Machine-learning estimates, not calculations

Crystal	Functional	Remark	Result
Na(110) on Ti2N(110) (anti-rutile structure)	estimated r2SCAN+rVV10	this method has passed no lab check, and failed one on pairs that react	separation work 1.16 J/m2
cubic ScAs (100) on top of hexagonal MoN (101̄0)	estimated r2SCAN+rVV10	-	ideal work of separation (W_sep) 2.05 J/m2
face-centered cubic Pd (100) on top of B1 TbTe (100)	estimated r2SCAN+rVV10	-	ideal work of separation (W_sep) 2.94 J/m2
Fm-3m AcH2(111) on I4/mmm NbGa3(101)	estimated r2SCAN+rVV10	-	ideal work of separation (W_sep) 2.03 J/m2
monoclinic MgWO₄ (010) on top of wurtz-stannite AgCd₂GaS₄ (100)	estimated r2SCAN+rVV10	-	ideal work of separation (W_sep) 0.56 J/m2
Pm-3m LiTl(110) on P4/mmm TiAlN2(001) [rock salt (100)]	estimated r2SCAN+rVV10	-	ideal work of separation (W_sep) 1.33 J/m2
fluorite-type PtIn₂ (110) on top of α-V₃S (100)	estimated r2SCAN+rVV10	-	ideal work of separation (W_sep) 2.41 J/m2
face-centered cubic Pt (111) on top of rhombohedral MgB₉N (0001)	estimated r2SCAN+rVV10	this method failed a lab check: work of separation	ideal work of separation (W_sep) 4.64 J/m2
cubic VH₂ (110) on top of cubic BaTe (100)	estimated r2SCAN+rVV10	this method failed a lab check: work of separation	ideal work of separation (W_sep) 0.76 J/m2
body-centered cubic Ta (110) on top of MAX-phase Zr₂InN (0001)	estimated r2SCAN+rVV10	-	ideal work of separation (W_sep) 4.22 J/m2
cubic ZrC (100) on top of tetragonal Ti₅Si₄ (101)	estimated r2SCAN+rVV10	-	ideal work of separation (W_sep) 2.56 J/m2
tetragonal TiAl (110) on top of hexagonal MnAs (101̄0)	estimated r2SCAN+rVV10	-	ideal work of separation (W_sep) 2.24 J/m2
orthorhombic Mo₂C (010) on top of cubic LaNi₂ (110)	estimated r2SCAN+rVV10	-	ideal work of separation (W_sep) 3.68 J/m2
Fm-3m Co2FeAl(110) on Pm-3m MgAu(111)	estimated r2SCAN+rVV10	-	ideal work of separation (W_sep) 2.64 J/m2
P4/mmm TaRu(101) on Pnma Co2Si(101)	estimated r2SCAN+rVV10	-	ideal work of separation (W_sep) 5 J/m2
R-3m NaErS2(0001) on P63mc CdSe(11-20)	estimated r2SCAN+rVV10	-	ideal work of separation (W_sep) 0.31 J/m2